According to ML-r²SCAN, Ta₂Fe₃CoW [Pmmm] has a K0 of 213 GPa.
According to ML-r²SCAN+rVV10, NbSeS [P321] has a K0 of 44.0 GPa.
At the ML-r²SCAN level, KHf₅Se₈ [I4̄m2] shows a K0 of 63 GPa.
At the ML-r²SCAN+rVV10 level, Pb₅Se₄I₂ [C2/m] shows a K0 of 29.9 GPa.
At the ML-r²SCAN+rVV10 level, Sn₃SbAs [P3̄m1] shows a K0 of 45.5 GPa.
According to ML-r²SCAN, (Br₃)(AsF₆) [P1̄] has a K0 of 10.6 GPa.
At the ML-r²SCAN level, CeNbGe₂ [Cmcm] shows a K0 of 104 GPa.
At the ML-r²SCAN+rVV10 level, PdTaS₅ [P2₁/m] shows a K0 of 43.2 GPa.